Estimated by a model fitted to DFT

| formula | theory | remark | work of separation [J/m²] |
|---|---|---|---|
| R-3m Sb(0001) on Pm-3m ScRh3(100) | ML-predicted r²SCAN+rVV10 | - | 2.78 |
| Im-3m V(110)/I4/mmm In(001) interface | ML-predicted r²SCAN+rVV10 | - | 2.7 |
| P4/mmm MnPt(110)/I-42d SiO2(100) interface | ML-predicted r²SCAN+rVV10 | this method failed a lab check: work of separation | 1.87 |
| P6/mmm ThNi2(10-11) on P63mc PbI2(0001) [4H polytype] | ML-predicted r²SCAN+rVV10 | this method failed a lab check: work of separation | 0.76 |